ML-r2SCAN predicts that BaSrP2O7 (Pnma) has an elastic stiffness constant C13 of 40 GPa. ML-r2SCAN predicts that GaInAl2Zr2 (I4/mmm, no. 139) has a cohesive energy (E_coh) of 4.45 eV atom⁻¹. ML-r2SCANh predicts that BeNa2SiSe4 (P-42_1m, no. 113) has an estimated minimum vertical gap between the valence and conduction bands of 3.36 eV. ML-r2SCAN gives Ga11In3 (Immm, no. 71) an Im ε_inter at ħω = 1.25 eV of 72.